Calculated results with some random noise added

When substitutional Ge on the Zr sublattice next to Ti on the Zr site in baddeleyite (ZrO2) is calculated with approximate HSE06 (remark: the host may rearrange around Ge_Zr–Ti_Zr(+2)), the transition level above valence band (+2/+1) is 0.22 eV.